## Pd (001)/ThO₂ (111) (fluorite structure)
ML-r2SCAN+rVV10 results
remark: this method failed a lab check
interfacial cleavage energy: 1.37 J/m²

## Ba₅Al₅Bi in P6̄m2
ML-r2SCAN meta-GGA results
plasma energy ħω_p: 1.23 eV

## PbF₂ in C2/m
ML-r2SCAN+rVV10 results
estimated Eg: 4.46 eV

## amorphous Al53Sb45Sc2 oxynitride with 40% N
ML-r2SCAN meta-GGA results
remark: a learned potential made the glass
estimated band gap including tail states: 2.17 eV

## Ba₄SrO₅ in I4/m, Ba-site La (La_Ba)
ML-DD-RSH-CAM results
remark: further charges may be stable
charge-state transition level (+1/0) referenced to the VBM: 4.82 eV

## CrPd6Ga5 in Cmmm, (111) surface
ML-r2SCAN meta-GGA results
r2SCAN-calculated adsorption energy E_ads for H₂O: -0.62 eV

## InAlAs₂ with an a-Ta₀.₉Zr₀.₁O₂.₄₅ overlayer
ML-r2SCAN with hybrid band edges results
remark: a learned potential made the glass; this method failed a lab check
conduction-band offset (Ta₀.₉Zr₀.₁O₂.₄₅ minus InAlAs₂): 0.95 eV

## K4Ti5O12 in P-3m1
ML-r2SCAN meta-GGA results
conduction-band effective mass: 2.55 m₀

## TcSi₂ in Cmcm, (0 6 1) face
ML-r2SCAN meta-GGA results
electron work function: 4.73 eV

## VO₂Br in Pnma, (1 0 0) face
ML-r2SCAN+rVV10 results
ionisation energy: 7.70 eV

## Ag2Al2Se3S in C2, Sm on Ag's site
ML-r2SCAN with HSE06 band edges results
remark: further charges may be stable; 4f levels left out
charge-state transition level (+1/0) referenced to the VBM: 2.17 eV

## Ga₀.₃₅Se₀.₆₅ glass
ML-r2SCAN+rVV10 results
remark: a learned potential made the glass
energy of formation ΔEf: -0.51 eV per atom